Machine-learning estimates, not calculations

We ran ML-estimated r²SCAN on vacancy-mediated Sn diffusion on the C sublattice in SiC (silicon carbide) (P63mc) (4H, charge state +1) and found that its migration barrier is 6.37 eV.

When Pd interstitial migration in BeO (beryllium oxide) (P63mc) (wurtzite, charge state 0) is calculated with surrogate r²SCAN, the migration barrier is 0.63 eV.